A (11-2)-oriented surface of monoclinic Nb4Zr3N8 (Cm, no. 8) was studied in ML-RPBE, where its CO adsorption energy using the revised PBE functional of Hammer, Hansen and Nørskov equals -1.0 eV. Within ML-RPBE, a (110)-oriented surface of tetragonal AlIr2Si (P4/mmm, no. 123) is found to have an E_ads(H) from RPBE of -0.2 eV. A (102)-oriented surface of orthorhombic Zn2Ba4Si21 (Ama2, no. 40) was studied in an ML model of the study of adsorption in HSE06 (starting from r²SCAN's structures), where its HCOO adsorption energy (HSE06) equals -2.8 eV. A (010)-oriented surface of triclinic V2MgO6 (P-1, no. 2) was studied in ML-r2SCAN, where its r²SCAN ΔE_ads(S) equals 1.3 eV. The (10-1) surface of ZrMn5Al7 (Cm) was studied in ML-RPBE, where its E_ads(H) from RPBE equals -0.5 eV. Within ML-BEEF-vdW, on RPBE's structures, a (100)-oriented surface of orthorhombic MoWSi (Fmmm, no. 69) is found to have a ΔE_ads of H* (DFT, BEEF-vdW) of -0.6 eV. A (10-13)-oriented surface of trigonal MgPt3Ta3Se6S8 (P-3, no. 147) was studied in ML-r2SCAN, where its r²SCAN ΔE_ads(H) equals -0.6 eV. The (110) surface of Al4Si4P6O29 (P-43n) was studied in an ML model of the study of adsorption in HSE06 (starting from r²SCAN's structures), where its NH3 adsorption energy (HSE06) equals -1.8 eV. A (10-10)-oriented surface of hexagonal Zn3CuTl2 (P63/mmc, no. 194) was studied in an ML model of the study of adsorption in HSE06 (starting from r²SCAN's structures), where its H adsorption energy (HSE06) equals 0.1 eV. A (011)-oriented surface of orthorhombic Zn5Ni4MgGe2 (Imma, no. 74) was studied in ML-RPBE, where its E_ads(N) from RPBE equals 0.5 eV. A (332)-oriented surface of tetragonal NiMnZr4 (I422, no. 97) was studied in ML-RPBE, where its E_ads(O) from RPBE equals -3.0 eV. Within ML-r2SCAN, a (011)-oriented surface of monoclinic Hf14MgTcC8N8 (Pm, no. 6) is found to have a r²SCAN ΔE_ads(S) of -2.1 eV.